Formula & Functional & Specific mass [g cm⁻³] \\
\hline
Si$_3$Sb$_{15}$Se$_{55}$S$_{27}$ glass & an ML model of a learned potential & 3.96 \\